a-Si-Al-Y-O-N (cation ratio Si:Al:Y = 47:34:19, N/(N+O) = 0.46) by ML-r2SCAN+rVV10 (remark: a learned potential made the glass) → density ρ 3.47 g/cm3
a-Sc–Se (19 at.% Sc and 81 at.% Se) by ML-r2SCAN+rVV10 (remark: a learned potential made the glass) → density ρ 4.25 g/cm3
a-Sn–In–As–Se (72 at.% Sn, 5 at.% In, 16 at.% As and 7 at.% Se) by ML-r2SCAN+rVV10 (remark: a learned potential made the glass) → density ρ 5.98 g/cm3
a-Ge–Te–Se (12 at.% Ge, 21 at.% Te and 67 at.% Se) by ML-r2SCAN+rVV10 (remark: a learned potential made the glass) → density ρ 4.60 g/cm3
Co–Hf–B metallic glass (79 at.% Co, 10 at.% Hf and 11 at.% B) by ML-DFT-r2SCAN (remark: a learned potential made the glass) → density ρ 9.71 g/cm3
a-Hf-Y-O-N (cation ratio Hf:Y = 78:22, N/(N+O) = 0.39) by ML-r2SCAN+rVV10 (remark: a learned potential made the glass) → density ρ 8.87 g/cm3
a-Si-W-O-N (cation ratio Si:W = 73:27, N/(N+O) = 0.71) by ML-r2SCAN+rVV10 (remark: a learned potential made the glass) → density ρ 4.89 g/cm3
a-Ti-Y-Si-O-N (cation ratio Ti:Y:Si = 50:42:8, N/(N+O) = 0.5) by ML-r2SCAN+rVV10 (remark: a learned potential made the glass) → density ρ 4.57 g/cm3
a-In–Sb–Se (51 at.% In, 40 at.% Sb and 9 at.% Se) by ML-r2SCAN+rVV10 (remark: a learned potential made the glass) → density ρ 6.38 g/cm3
a-Hf–Si–As–Se (23 at.% Hf, 48 at.% Si, 20 at.% As and 9 at.% Se) by ML-r2SCAN+rVV10 (remark: a learned potential made the glass) → density ρ 6.53 g/cm3
amorphous Ge69Zr19Ta8Ti4 oxide by ML-r2SCAN+rVV10 (remark: a learned potential made the glass) → density ρ 4.39 g/cm3
a-Al–Te–Se (7 at.% Al, 78 at.% Te and 15 at.% Se) by ML-r2SCAN+rVV10 (remark: a learned potential made the glass) → density ρ 5.39 g/cm3
amorphous Ge32Sn28In6As34 by ML-r2SCAN+rVV10 (remark: a learned potential made the glass) → density ρ 5.81 g/cm3
a-Pd–Si–Se–S (22 at.% Pd, 8 at.% Si, 54 at.% Se and 16 at.% S) by ML-r2SCAN+rVV10 (remark: a learned potential made the glass) → density ρ 4.32 g/cm3
amorphous Sb62Te38 by ML-r2SCAN+rVV10 (remark: a learned potential made the glass) → density ρ 6.04 g/cm3
amorphous gold-selenium (10 at.% Au and 90 at.% Se) by ML-r2SCAN+rVV10 (remark: a learned potential made the glass) → density ρ 4.74 g/cm3
amorphous Ge35Al6In59 by ML-r2SCAN+rVV10 (remark: a learned potential made the glass) → density ρ 6.30 g/cm3
a-Ga–Ge–Se (25 at.% Ga, 33 at.% Ge and 42 at.% Se) by ML-r2SCAN+rVV10 (remark: a learned potential made the glass) → density ρ 4.94 g/cm3
a-Si0.44B0.29P0.27Ox by ML-r2SCAN+rVV10 (remark: a learned potential made the glass) → density ρ 2.24 g/cm3
Fe–Nb–P metallic glass (89 at.% Fe, 4 at.% Nb and 7 at.% P) by ML-DFT-r2SCAN (remark: a learned potential made the glass) → density ρ 7.53 g/cm3
amorphous Zr63Ga19S18 oxide by ML-r2SCAN+rVV10 (remark: a learned potential made the glass) → density ρ 4.83 g/cm3
a-Zr–Te (38 at.% Zr and 62 at.% Te) by ML-r2SCAN+rVV10 (remark: a learned potential made the glass) → density ρ 5.75 g/cm3
a-Ti-Al-La-Si-O-N (cation ratio Ti:Al:La:Si = 33:29:22:16, N/(N+O) = 0.5) by ML-r2SCAN+rVV10 (remark: a learned potential made the glass) → density ρ 4.36 g/cm3
a-Si-Mg-O-N (cation ratio Si:Mg = 82:18, N/(N+O) = 0.12) by ML-r2SCAN+rVV10 (remark: a learned potential made the glass) → density ρ 2.51 g/cm3